the crystalline W₃Hf/HfO₂ interface was studied in ML-DFT (r2SCAN) (remark: a learned potential made the glass), where its ideal work of separation with unrelaxed surfaces equals 3.6 J/m². Within ML-DFT (r2SCAN), crystalline Al3Ti on amorphous HfSiO4 (remark: a learned potential made the glass) is found to have an ideal work of separation with unrelaxed surfaces of 1.4 J/m².